Properties predicted by machine learning

Calculations on CeSi2 (#141) with ML-DFT-r2SCAN yield an average interband dielectric loss factor ε″ over the 800–2500 nm band of 42.4.
Calculations on Zn2Nd4Te3Se (#65) with ML-r2SCAN+rVV10 yield an average interband dielectric loss factor ε″ over the 800–2500 nm band of 18.4.